According to ML-r²SCAN with HSE06 band edges, W on Ta's site in Ca2Ta2O7 (C2/m) (remark: further charges may be stable) has a (0/-) level relative to the valence band maximum of 5.28 eV. According to ML-HSE06 with spin–orbit coupling, Ge/AlxGa1−xAs (x = 0.25) grown on Ge(001) (remark: this method failed a lab check) has a CBO (second layer − the first layer) of 0.12 eV. According to ML-r²SCAN+rVV10, a-Si0.75B0.25O1.711N0.109 (remark: a learned potential made the glass) has a formation energy E_f of -2.73 eV atom⁻¹. At the ML-r²SCAN+rVV10 level, amorphous B52Ni31Ge17 oxide (remark: a learned potential made the glass) shows a formation energy E_f of -2.13 eV atom⁻¹. According to ML-r2SCAN, a-HfO0.615N0.923 (remark: a learned potential made the glass) has a static dielectric constant of 25.9. At the ML-HSE06 with spin–orbit coupling level, InxAl1−xP (x = 0.5)/Al0.9375Ga0.0625As0.75P0.25 grown on GaAs(110) (remark: this method failed a lab check) shows a CBO (second layer − the first layer) of -0.03 eV. According to ML-r²SCAN+rVV10, Y3AlTe6(211) surface (I41/amd) has an ionization potential of 5.30 eV. According to ML-r²SCAN+rVV10, C12H9NO4S2 (I4) has a predicted energy gap of 2.80 eV. At the ML-HSE06 level, Ca_Mg in La2Mg2Te5 (Cmc21) (remark: further charges may be stable) shows a (0/-) level relative to the valence band maximum of 1.79 eV. According to ML-r²SCAN+rVV10, F-43m ZnS(110) on Pm-3m SrTiO3(100) (remark: this method failed a lab check) has an ideal work of separation (W_sep) of 0.64 J/m². At the ML-r²SCAN+rVV10 with HSE06 band edges level, orthorhombic Si2CN4(100) on a β-BeO2H2(001) substrate shows a VBO (film − the substrate) of 1.99 eV. At the ML-r²SCAN+rVV10 level, a-Al0.94Si0.06O0.984N0.364 (remark: a learned potential made the glass) shows a modulus of elasticity of 182 GPa.